Rough figures, taken from calculations and perturbed at random

| crystal | space group | case | method | remark | result |
|---|---|---|---|---|---|
| LaAlO3 | R-3c | Pd migration by the interstitial mechanism, rhombohedral, charge +2 | approximate r2SCAN | - | ΔE_m for 3D migration 3.28 eV |
| rhombohedral YOF | - | tin interstitial migration, neutral | approximate r2SCAN | The r2SCAN search in the smaller supercell gave a path whose top lies 0.5 eV above this path's highest saddle in that same cell; In r2SCAN another form that isn't compact lies up to 0.6 eV below the one that the barrier counts from; In r2SCAN the search met a form with two or more host atoms on other elements' sites, 2.4 eV under the path's top; The lowest form's or the saddle's largest moves, in the smaller cell and then in HSE06, add up to over 0.8 Å, so HSE06's value is less sure | migration energy in the (0 0 1) plane 0.69 eV |
| zinc-blende AlAs | - | nitrogen–vacancy pair moving on the arsenic sublattice, +1 charge state | approximate r2SCAN | - | ΔE_m for 3D migration 2.98 eV |
| tetragonal SnO | - | manganese interstitial migration, +2 charge state, unpaired electrons: 5 | approximate r2SCAN | - | migration energy in the (0 0 1) plane 0.53 eV |
| bixbyite In2O3 | - | tin–vacancy pair moving on the indium sublattice, -2 charge state | approximate r2SCAN | - | ΔE_m for 3D migration 2.47 eV |
| orthorhombic NiSi | - | zinc–vacancy pair moving on the nickel sublattice | approximate r2SCAN | - | E_mig along [0 1 0] 2.26 eV |
| ordered crystalline InGaZnO4 | - | chromium interstitial migration, +3 charge state, unpaired electrons: 3 | approximate r2SCAN | r2SCAN's barrier changed by +0.41 eV from the smaller supercell to the larger, so it may not be converged in the cell's size | E_mig along [0 1 0] 1.3 eV |
| Al | Fm-3m | Cr migration by the vacancy mechanism, fcc, on Al's site, paired with a vacancy of Al | approximate r2SCAN | The lowest form has the vacancy as far from the guest as the definition allows, so they may repel, and be kept together only by the definition | ΔE_m for 3D migration 0.65 eV |
| bixbyite Y2O3 | - | copper interstitial migration, +1 charge state | approximate HSE06 | The test that the top is a first-order saddle didn't settle | ΔE_m for 3D migration 0.06 eV |
| monoclinic HfO2 | - | bromine interstitial migration, +1 charge state | approximate r2SCAN | - | migration energy in the (1 0 0) plane 2.01 eV |
| monoclinic ZrO2 | - | nitrogen–vacancy pair moving on the oxygen sublattice, +1 charge state | approximate r2SCAN | - | migration energy in the (1 0 0) plane 2.03 eV |
| β-Ga2O3 | - | zinc–vacancy pair moving on the gallium sublattice, -4 charge state | approximate r2SCAN | The guest and the vacancy have formal charges of one sign, so they may repel, and be kept together only by the definition | E_mig along [0 0 1] 2.68 eV |
| zinc-blende ZnS | - | nitrogen interstitial migration, -1 charge state | approximate HSE06 | - | ΔE_m for 3D migration 1.41 eV |
| AlN | P63mc | Ga migration by the vacancy mechanism, wurtzite, on Al's site, paired with a vacancy of Al, charge -3 | approximate r2SCAN | - | migration energy in the (0 0 1) plane 2.94 eV |
| ordered zinc-blende Si0.5Ge0.5 | - | antimony interstitial migration, -1 charge state | approximate HSE06 | - | migration energy in the (1 -1 -1) plane 0.97 eV |
| ZrSiO4 | I41/amd | Sn migration by the interstitial mechanism, zircon-type, charge +4 | approximate r2SCAN | In r2SCAN a form with the displaced host atom further from the guest, or the host further rearranged, lies up to 0.6 eV below the lowest compact form | E_mig along [0 0 1] 0.57 eV |
| GaAs | F-43m | Ru migration by the interstitial mechanism, zinc-blende, charge 0, unpaired electrons: 2 | approximate r2SCAN | The search reached its limit of time before it had tried every likely hop, so a lower path is likelier than usual | ΔE_m for 3D migration 1.13 eV |
| zinc-blende BAs | - | cobalt interstitial migration, +1 charge state, unpaired electrons: 2 | approximate HSE06 | - | ΔE_m for 3D migration 2.04 eV |
| α-quartz GeO2 | - | antimony interstitial migration, +3 charge state | approximate r2SCAN | - | E_mig along [0 0 1] 1.05 eV |
| C54 TiSi2 | - | palladium–vacancy pair moving on the titanium sublattice | approximate r2SCAN | - | ΔE_m for 3D migration 4.28 eV |
| zinc-blende BN | - | arsenic interstitial migration, -1 charge state | approximate r2SCAN | - | ΔE_m for 3D migration 6.56 eV |
| wurtzite BeO | - | platinum interstitial migration, +2 charge state | approximate r2SCAN | - | ΔE_m for 3D migration 1.18 eV |
| Cu | Fm-3m | C migration by the interstitial mechanism, fcc | approximate r2SCAN | - | ΔE_m for 3D migration 1.11 eV |
| MoS2 | P63/mmc | Ta migration by the interstitial mechanism, bulk 2H, charge 0, unpaired electrons: 5 | approximate r2SCAN | In r2SCAN a form with the displaced host atom further from the guest, or the host further rearranged, lies up to 0.6 eV below the lowest compact form; If the spin changes on the way, to 1 unpaired electrons, the barrier in r2SCAN could be as low as 1.76 eV; If the spin changes on the way, to 3 unpaired electrons, the barrier in r2SCAN could be as low as 1.78 eV | migration energy in the (0 0 1) plane 2.89 eV |
| bulk 2H-WS2 | - | chromium interstitial migration, +1 charge state, unpaired electrons: 5 | approximate r2SCAN | - | migration energy in the (0 0 1) plane 0.47 eV |
| ZnTe | F-43m | Ni migration by the interstitial mechanism, zinc-blende, charge +1, unpaired electrons: 1 | approximate r2SCAN | By the program's test, r2SCAN's top is a crossing of two electronic states, and not a smooth saddle | ΔE_m for 3D migration 0.03 eV |
| garnet Y3Al5O12 | - | lanthanum interstitial migration, +3 charge state | approximate r2SCAN | r2SCAN's barrier changed by -0.34 eV from the smaller supercell to the larger, so it may not be converged in the cell's size; In r2SCAN a form with the displaced host atom further from the guest, or the host further rearranged, lies up to 0.4 eV below the lowest compact form | ΔE_m for 3D migration 1.88 eV |
| Si | Fd-3m | Zn migration by the interstitial mechanism, diamond-cubic, charge +2 | approximate HSE06 | - | ΔE_m for 3D migration 0.18 eV |
| zinc-blende CdTe | - | tin interstitial migration, +2 charge state | approximate r2SCAN | - | ΔE_m for 3D migration 0.72 eV |
| zinc-blende ZnSe | - | potassium interstitial migration, +1 charge state | approximate r2SCAN | - | ΔE_m for 3D migration 0.94 eV |
| rock-salt TiC | - | palladium–vacancy pair moving on the titanium sublattice | approximate r2SCAN | The search reached its limit of time before it had tried every likely hop, so a lower path is likelier than usual; The C atoms round a vacancy of Ti can bond to each other in many ways, of which a search meets only some | ΔE_m for 3D migration 6.42 eV |
| corundum Al2O3 | - | chlorine interstitial migration, +1 charge state | approximate r2SCAN | - | ΔE_m for 3D migration 1.74 eV |